Estimated by a model fitted to DFT

ML-hybrid DFT (HSE06) gives an As atom occupying a Hf lattice site paired with a vacant Hf site in ferroelectric orthorhombic hafnium(IV) oxide (remark: shallow levels aren't counted) a transition level above valence band (-1/-3) of 1.76 eV.

ML-hybrid DFT (HSE06) gives Ag on a lattice site paired with Zn on a lattice site in elemental silicon (remark: shallow levels aren't counted) a transition level above valence band (+1/0) of 0.09 eV.

ML-predicted hybrid DFT (HSE06) gives a Ti atom occupying a Si lattice site paired with a Cr interstitial defect in beta-trisilicon tetranitride (remark: shallow levels aren't counted) a transition level above valence band (+1/0) of 2.67 eV.

ML-predicted hybrid DFT (HSE06) predicts that Cl on As's site next to interstitial O in zinc-blende GaAs (F-43m) (remark: shallow levels aren't counted) has a transition level above valence band (+2/0) of 0.92 eV.

estimated hybrid DFT (HSE06) predicts that a Na atom occupying a Cu lattice site paired with an Y atom occupying a Cu lattice site in red copper oxide (Pn-3m) (remark: shallow levels aren't counted) has a transition level above valence band (+1/0) of 1.57 eV.

surrogate hybrid DFT (HSE06) predicts that a Ca atom occupying a Ga lattice site paired with a W atom occupying a Ga lattice site in β-gallium sesquioxide (C2/m) (remark: shallow levels aren't counted) has a transition level above valence band (+1/0) of 2.79 eV.

ML-hybrid DFT (HSE06) gives As on B's site next to F on N's site in h-BN (P63/mmc) (remark: shallow levels aren't counted) a transition level above valence band (-1/-2) of 5.44 eV.

ML-predicted hybrid DFT (HSE06) gives As on N's site next to Ga on Al's site in wurtzite AlN (P63mc) (remark: shallow levels aren't counted) a transition level above valence band (+1/0) of 1.3 eV.

ML-estimated hybrid DFT (HSE06) gives B on Ge's site next to Si on O's site in rutile GeO2 (P42/mnm) (remark: shallow levels aren't counted) a transition level above valence band (+5/+3) of 1.31 eV.

surrogate hybrid DFT (HSE06) gives Cu on Ga's site next to Hf on Ga's site in wurtzite GaN (P63mc) (remark: shallow levels aren't counted) a transition level above valence band (0/-1) of 1.27 eV.

ML-hybrid DFT (HSE06) gives Ag on Si's site next to interstitial Li in α-quartz SiO2 (P3221) (remark: shallow levels aren't counted) a transition level above valence band (+1/0) of 0.73 eV.

ML-estimated hybrid DFT (HSE06) predicts that Ga on O's site next to interstitial Cu in cubic Y2O3 (Ia-3) (remark: shallow levels aren't counted) has a transition level above valence band (+2/+1) of 2.72 eV.